A fitted model's guesses for materials that may not exist.

At the ML-r²SCAN level, tetragonal HfMn2N2O9 [I4/mmm] (T = 300 K) shows an isotopically pure lattice thermal conductivity of 2.22 W/m-K. At the ML-HSE06 level, monoclinic NaCaCeAgCl8 [P21/c] shows an estimated VBM–CBM gap of 1.74 eV. At the ML-HSE06 on a learned potential's paths level, migration of the boron interstitial in triclinic Na3B7O12 [P-1] (ion charge: 2, path: the easiest) shows a migration barrier of 0.92 eV. According to ML-HSE06, Ni on Al's site in AlBP2 [R3m] (remark: further charges may be stable) has a transition level ε(+/0) measured from the VBM of 0.01 eV. According to ML-r²SCAN, amorphous lanthanum silicon aluminum oxide (La0.42Si0.39Al0.19O1.695) (remark: a learned potential made the glass) has a formation energy E_f of -3.35 eV/atom. At the ML-HSE06 level, orthorhombic B2H13C3NO [P212121] shows an ε_∞ of 2.28. According to ML-HSE06, tetragonal Ti3SnO8 [I-42m] has an estimated VBM–CBM gap of 4.11 eV. At the ML-r²SCAN level, the (112) surface plane of tetragonal Pb3Ge [I4/mmm] shows a WF of 3.90 eV. At the ML-HSE06 level, silicon incorporated on the tellurium sublattice (SiTe) in rhombohedral Y2(CTe2)3 [R-3c] (remark: further charges may be stable) shows a transition level ε(0/-) measured from the VBM of 1.11 eV. At the ML model of the study of a defect (r2SCAN+rVV10, against HSE06's band edges) level, interstitial hydrogen (H_i) in monoclinic W2NCl9 [P21/c] (remark: further charges may be stable) shows a formation energy of the defect with the Fermi level at mid-gap, under growth conditions that favour it of -0.01 eV. According to ML-r2SCAN, quasi-harmonic to first order, rhombohedral La2HfIn2Pd10 [R-3m] has a r2SCAN-calculated average linear thermal expansivity at T = 300 K of 12.5 10⁻⁶/K. According to ML-r²SCAN, trigonal Ca6YAl4Ga15Pt12 [P3m1] has a shear modulus of 34.9 GPa. At the ML-r2SCAN+rVV10 with HSE06 band edges level, La on Sr's site in Ra3Sr3Sb2N2 [P63/mmc] (remark: further charges may be stable) shows a transition level ε(+/0) measured from the VBM of 1.33 eV. At the ML-r2SCAN+rVV10 with HSE06 band edges level, Pd(001) on a fluorite-type ThO2(111) substrate shows an n-type Schottky barrier of 3.06 eV. According to ML-r²SCAN, Ta in dilute solid solution in cubic chromium [Im-3m] has an E_sol relative to the pure solute element of 0.64 eV. According to ML-r²SCAN, trigonal Zr5O3 [P-3c1] has a shear modulus of 97 GPa. According to ML-RPBE, the (102) surface plane of tetragonal Ru3Si [P4/mmm] has a CO adsorption energy using the revised PBE functional of Hammer, Hansen and Nørskov of -1.75 eV. At the ML-r2SCANh level, monoclinic SbAl3O6 [C2] (remark: without LO-TO splitting) shows a highest Γ-point phonon frequency of 926 cm⁻¹. According to ML-r2SCAN+rVV10, amorphous Se-Ge-Si (40 at.% Ge and 18 at.% Si, balance Se) (remark: a learned potential made the glass) has an elastic modulus (E) of 38.8 GPa. According to ML-r²SCAN, orthorhombic Zr3CoP2 [Pnma] (remark: without LO-TO splitting) has a highest Γ-point phonon frequency of 370 cm⁻¹. At the ML-r²SCAN level, tetragonal Ag2GePt3Au7 [P42/mcm] shows an average linear thermal expansivity at T = 300 K of 15.4 10⁻⁶/K. According to ML-r²SCAN, an YTa/amorphous ZrO2 gate stack (remark: a learned potential made the glass) has an unrelaxed work of adhesion of 4.08 J m⁻². According to ML-r²SCAN, rhombohedral SrBeFe(InO3)2F [R3] (remark: without LO-TO splitting) has a highest Γ-point phonon frequency of 812 cm⁻¹. At the ML-r2SCAN, quasi-harmonic to first order level, orthorhombic KNaNbOF5 [Pna21] shows a r2SCAN-calculated average linear thermal expansivity at T = 300 K of 29.5 10⁻⁶/K. According to ML-r2SCAN+rVV10, tetragonal KBa2PuPd3S7 [P4/mnc] has a ΔH_f of -1.46 eV/atom. At the ML-r2SCAN+rVV10 level, the (100) surface of LaMg7 [Immm] shows a WF of 3.54 eV. According to ML-r2SCAN+U, monoclinic NiFe2(NbO4)2 [P21/c] (T = 300 K) has an isotopically pure lattice thermal conductivity of 4.5 W/m-K. At the ML-r2SCAN+rVV10 level, C2/m NbAs2(001) on Fm-3m HoAs(100) (remark: this method failed a lab check) shows a work of separation W_sep of 1.78 J m⁻². According to ML-r²SCAN, a Mo3Ti/amorphous ZrO2 gate stack, with 2 O/nm² at the interface (remark: a learned potential made the glass) has an unrelaxed work of adhesion of 3.41 J m⁻². At the ML-HSE06 level, K3Y(BO3)2 [Pnma] shows an estimated VBM–CBM gap of 5.14 eV. At the ML-HSE06 level, amorphous Al51Mg44S5 oxide (remark: a learned potential made the glass) shows an estimated energy gap including band tails of 4.87 eV. According to ML-r2SCAN with HSE06 band edges, interstitial hydrogen (H_i) in orthorhombic KCoO2 [Pna21] (remark: further charges may be stable) has a transition level ε(0/-) measured from the VBM of 2.57 eV.